Machine-learned estimates follow: all values approximate what the named method would give, and none is a calculation or measurement. Some random noise has been added.

The table lists the ML-estimated r2SCAN+rVV10 relaxed separation work (lower of the values for leaving the impurity on the film or on the substrate) for an overlayer of Bi(0001) on WO3(001) (monoclinic tungsten trioxide structure) with O at an areal density of 6.5 nm^-2 at the buried interface (remark: this method failed a lab check: a work of adhesion's change between two substrates) as about 0.3 J/m².
The ML-estimated r2SCAN+rVV10 data give the interfacial work of separation for Al(001)/cubic perovskite-type SrVO3(110) with 5.7 Si atoms per square nanometre between film and substrate (remark: this method has passed no lab check, and failed one on pairs that react) as 1.2 J/m².
We consider Al on a host lattice site at the interface between amorphous Ho2Si2O7 and Si(001) (remark: an idealized interface; a learned potential made the glass), for which the ML-estimated r2SCAN dopant segregation energy is -0.61 eV.
With exchange and correlation described by ML-estimated r2SCAN+rVV10, the relaxed separation work (lower of the values for leaving the impurity on the film or on the substrate) for Pd(001)/CaO(001) (rock salt structure) with B at 0.38 monolayer coverage between film and substrate (remark: this method failed a lab check: a work of adhesion's change between two substrates) is 1.9 J/m².
The predicted separation energy per unit area (after relaxation, impurity kept on the side that minimizes the energy) for an overlayer of Bi(0001) on molybdenum disilicide-type MoSi2(110) with Cl at an areal density of 2.4 nm^-2 at the buried interface (remark: not checked against measurements), using ML-estimated r2SCAN, is about 0.2 J/m2.
Applied to Ge (Fd-3m) containing one vanadium atom in an interstitial position attached to a vacancy whose nearest neighbours include two Al (remark: all defects neutral), ML-estimated HSE06 gives the incremental interstitial binding energy as 2.5 eV.
Entry for the nearest-neighbour pair of La on the Sn sublattice and Cu at an interstitial site in rutile SnO2: ML-estimated HSE06 neutral-pair binding energy = 3.27 eV.
The ML-estimated r2SCAN data give the solute segregation energy (energy with the dopant at its preferred interface site less that with it in the semiconductor) for an extra Co atom between lattice sites at an interface site in the Pb (fcc)/Si(110) stack (remark: an idealized interface) as -1.32 eV.
We consider MgO containing an extra Na atom between lattice sites and a single Ni interstitial as nearest neighbours, for which the ML-estimated HSE06 neutral binding energy (referenced to the two isolated neutral defects, positive if pairing is favoured) is 2.2 eV.
Result for the Rh(111)/BeAl2O4(100) (olivine structure) interface with Mg impurities at 8.3e14 cm⁻² (remark: not checked against measurements), ML-estimated r2SCAN level, relaxed work of adhesion: 2.3 J/m².
Question: For Si containing an interstitial C atom attached to the vacancy-dopant cluster AlV, what is the capture energy (drop in energy on adding one neutral interstitial to the neutral cluster) in ML-estimated HSE06? Answer: about 5.79 eV.
The ML-estimated r2SCAN data give the segregation energy for In substituting for Si at the interface of Pt2Ge on Si(111) (remark: an idealized interface) as -1.1 eV.
Next is the first-neighbour pair formed by the O vacancy and an interstitial Co atom in wurtzite BeO, where ML-estimated HSE06 puts the pair stabilization energy (energy saved by combining two neutral defects into a neutral complex) at 3.3 eV.
The ML-estimated HSE06 data give the pair stabilization energy (energy saved by combining two neutral defects into a neutral complex) for one Ti atom in an interstitial position paired with the Se-on-As substitution at nearest-neighbour distance in zinc-blende AlAs as 0.1 eV.
